Crystal, Space group, Theory, T_Debye [K]
MgCdSi2Sb3As, Cmm2, ML-DFT-r2SCAN, 257
Mn2GaNi4Ge3, P4/mmm, ML-DFT-r2SCAN, 364
Rh7Ni2Ag2, Cmm2, ML-DFT-r2SCAN, 382
Co3Be2P2, R-3m, ML-DFT-r2SCAN, 619
PdMnB3, Cmcm, ML-DFT-r2SCAN, 632
Ti3MoIr2, Cmmm, ML-DFT-r2SCAN, 409
BaAgScTe2Se, Cmcm, ML-r2SCAN+rVV10, 230
Ca4Mg4SiGe7O24, Cc, ML-DFT-r2SCAN, 551
Sb6C3O2As, C2/m, ML-DFT-r2SCAN, 249
BiIn2CrO6, R3, ML-r2SCAN+U, 405
Sr4Ca6Al5In45, P4/mmm, ML-DFT-r2SCAN, 192
MgOs4P12, Im-3, ML-DFT-r2SCAN, 513
HfNi3Zn9, C2/m, ML-DFT-r2SCAN, 359
Na3LiTi8P12O48, P-62m, ML-DFT-r2SCAN, 588
Ba2Sr4Mg3Zn3, Cm, ML-DFT-r2SCAN, 157
ZnSi, Pnma, ML-DFT-r2SCAN, 395